Estimates from a network trained on simulations for possibly hypothetical materials (not first-principles results).

We ran ML-r2SCAN+rVV10 shifted to the HSE06 gap on InAlF6 [C2/m] and found that its real part of the complex refractive index at 589 nm is 1.4.